Output of a DFT surrogate for real and hypothetical materials.

Li2FeAlSi4O12 (space group C2)
functional: ML-r²SCAN+U
hole effective mass mh*: 7 m_0

C12O8I2N2 (space group P21/c)
functional: ML-r²SCAN+rVV10
electron effective mass m*: 5 m_0